Machine-learning estimates, not calculations

estimated r2SCAN+rVV10 predicts that ScGe(001) covered by fcc Co(111) has an ideal work of separation (W$_{sep}$) of 2.9 J/m^2.